Calculated results with some random noise added

With approximate HSE06, we obtain for a nearest-neighbor Be$_{Si}$–S$_{C}$ pair in 4H-silicon carbide a binding energy (positive if they attract) (between neutral defects) of 7.4 eV.
Calculations on a nearest-neighbor Zr$_{Hf}$–O$_{i}$ pair in HfO$_{2}$ (hafnium oxide) in Pca2$_{1}$ with approximate HSE06 (remark: the host may rearrange around Zr_Hf–O_i(+2); the host may rearrange around O_i(+2)) yield a binding energy (positive if they attract) (Zr_Hf(0) + O_i(+2) → Zr_Hf–O_i(+2)) of 0.02 eV.
With approximate HSE06, we obtain for a nearest-neighbor As$_{N}$–Zn$_{Ga}$ pair in wurtzite gallium nitride in P6$_{3}$mc (remark: As_N–Zn_Ga(+3) can rearrange into a lower defect; As_N–Zn_Ga can rearrange into a lower defect) a transition level above valence band (+3/+1) of 0.32 eV.
Calculations on a nearest-neighbor As$_{Ga}$–O$_{As}$ pair in zinc blende gallium arsenide with approximate HSE06 (remark: the host may rearrange around O_As(-1)) yield a binding energy (positive if they attract) (As_Ga(0) + O_As(-1) → As_Ga–O_As(-1)) of 1.27 eV.
Calculations on C on Si's site next to interstitial Li in alpha-quartz SiO2 in P3221 with approximate HSE06 (remark: C_Si–Li_i can rearrange into a lower defect) yield a transition level above valence band (0/-1) of 5.38 eV.